Estimates from a network trained on simulations for materials that may not exist.

Within ML-r2SCAN+rVV10, amorphous Si89Ca11 oxynitride with 17% N (remark: a learned potential made the glass) is found to have a formation energy E_f of -2.63 eV per atom.

Within ML-HSE06 + spin-orbit coupling, the Si₀.₀₆₂₅Ge₀.₉₃₇₅/Si₀.₇₁₈₇₅Ge₀.₁₅₆₂₅Sn₀.₁₂₅ interface on a (001) ZnS₀.₁₂₅Se₀.₈₇₅ substrate (remark: this method failed a lab check) is found to have a conduction-band offset (Si₀.₇₁₈₇₅Ge₀.₁₅₆₂₅Sn₀.₁₂₅ minus Si₀.₀₆₂₅Ge₀.₉₃₇₅) of -0.30 eV.